# Values estimated by a neural network for possibly hypothetical materials (not first-principles results)

With ML-r2SCAN+rVV10 with HSE06 band edges, we obtain for Th (100)/CaS (100) (remark: this method failed a lab check) an electron barrier of 0.26 eV.
Calculations on I41/amd TiO2(112) on Fm-3m NdN(100) with ML-r2SCAN+rVV10 with HSE06 band edges (remark: 4f levels left out) yield a valence offset (film less substrate) of -3.25 eV.
With ML-r2SCAN+rVV10 with HSE06 band edges, we obtain for I-42d MgSiAs2(001) on I41/amd BaCu2O2(001) a valence offset (film less substrate) of 0.51 eV.
With an ML model of the study of a defect (r2SCAN, against HSE06's band edges), we obtain for P on S's site in Ga2SiS [I-42d] (remark: further charges may be stable) a defect's formation energy in mid-gap, under the growth that favours it of 0.16 eV.
Calculations on cubic Al3CuIn2Ni3Zr3 [F-43m, no. 216] with ML-r²SCAN yield a formation energy of -0.53 eV per atom.
With ML-r2SCAN+D3, we obtain for a-Ge27As26Te37Se10 (at.%) (remark: a learned potential made the glass) a formation energy of 0.06 eV/atom.
Calculations on Cu3Au (111) bonded to Si-terminated X1 oxyorthosilicate-type La2SiO5 (010) with ML-r2SCAN+rVV10 with HSE06 band edges yield an electron barrier of 2.47 eV.
With ML-r²SCAN, we obtain for a-Y2O3–Al2O3–La2O3–Ta2O5 (33 mol% Y2O3, 31 mol% Al2O3, 25 mol% La2O3, 11 mol% Ta2O5) (remark: a learned potential made the glass) a static dielectric constant of 17.8.